# Machine-learning estimates for possibly hypothetical materials (not first-principles results)

In₃CuSe₄ (Cmmm, #65), (001) face
functional: ML-RPBE
surface energy: 0.1 J/m²

FeCaOS (Pnma, #62), (112) face
functional: ML-r2SCAN
surface energy: 0.8 J/m²

Gd₂Sn₂O₇ (gadolinium stannate) (P4₁2₁2, #92), (201) face
functional: ML-r2SCAN
surface energy: 1.3 J/m²

PdInS (P4/nmm), (001) surface
functional: ML-PBEsol
surface energy: 0.4 J/m²

(PO)(BF4) (Pnma), (201) surface
functional: ML-r²SCAN+rVV10
surface energy: 0.1 J/m²

CaMgO₂ (calcium magnesium oxide) (Cmcm, #63), (021) face
functional: ML-r²SCAN+U+rVV10
surface energy: 1.3 J/m²

Rb₄PBr₃ (P2₁, #4), (011) face
functional: ML-r²SCAN+rVV10
surface energy: 0.2 J/m²

Cr₂CoGeO₆ (R3, #146), (112̄6) face
functional: ML-r2SCAN
surface energy: 1.7 J/m²

Ba2EuCuB4Pt9 (Cmme), (001) surface
functional: ML-r2SCAN
surface energy: 1.1 J/m²

AlCuLaLi (F4̄3m, #216), (110) face
functional: ML-r2SCAN
surface energy: 0.9 J/m²

LaBi2Te4Br (P3m1), (10-12) surface
functional: ML-r²SCAN+rVV10
surface energy: 0.4 J/m²

ordered CeHf₁.₅Ti₁.₅GeS₁₅ (P1̄, #2), (001) face
functional: ML-r2SCAN
surface energy: 0.1 J/m²